# Approximate values from a learned model

ML-r2SCAN meta-GGA run on Mo3Ti/a-SiO2 interface (remark: a learned potential made the glass) finished: ideal work of separation with unrelaxed surfaces = 2.23 J/m²
ML-r²SCAN+rVV10 run on titanium nitride (100) contact to ML hafnium diselenide finished: work of separation without relaxation = 0.90 J/m²
ML-r2SCAN meta-GGA run on PdPtZn6 intermetallic (No. 69) finished: B_0 = 137 GPa
ML-HSE06 hybrid DFT run on strontium platinum oxide (SrPtO3) (No. 148) finished: ε_∞ = 4.61
ML-r²SCAN+rVV10 run on SiO2-SrO-Al2O3 glass (molar ratio 47.2:40.4:12.4) (remark: a learned potential made the glass) finished: Young's modulus of elasticity = 69 GPa
ML-r2SCAN meta-GGA run on amorphous Mg78Ta22 oxynitride with 29% N (remark: a learned potential made the glass) finished: energy of formation (E_form) = -2.28 eV per atom
ML-r2SCAN meta-GGA run on amorphous Al89Sc11 oxynitride with 50% N (remark: a learned potential made the glass) finished: ε_s = 10.7
ML-r²SCAN+rVV10 with HSE06 band edges run on tetragonal Ba2HfS4(001)/cubic indium phosphide (110) interface finished: barrier height for holes going from the film to the substrate = -0.82 eV
ML-r²SCAN+U run on Eu16V12O39 (P1) finished: B_0 = 149 GPa
ML-r²SCAN+rVV10 with HSE06 band edges run on orthorhombic hafnium monosilicide (210)/hexagonal indium nitride (10-10), lattice match 3 (remark: this method failed a lab check) finished: electron barrier height = -0.76 eV
ML-r²SCAN+rVV10 with HSE06 band edges run on trigonal Sb2Te(0001)/cubic rubidium hexachloroplatinate (111) (remark: this method failed a lab check) finished: electron barrier height = 0.52 eV
ML-HSE06 hybrid DFT run on C14H14CoN2O8 (No. 2) finished: predicted band gap E_g = 3.29 eV
ML-r2SCAN meta-GGA run on Sc6Cu9Ni4Ge13Ir (No. 6) finished: predicted band gap E_g = 0.00 eV
ML-r²SCAN with HSE06 band edges run on Rh2Si on gallium nitride (10-10) (remark: this method failed a lab check) finished: electron barrier height = 1.16 eV
ML-r2SCAN meta-GGA run on Sc4Al3Cu4Ni2Ru (No. 191) finished: formation energy = -0.48 eV per atom
ML-r²SCAN+rVV10 run on In2O3-Ga2O3-SnO2 glass (23 mol% SnO2 and 19.5 mol% Ga2O3, balance In2O3) (remark: a learned potential made the glass) finished: Young's modulus of elasticity = 113 GPa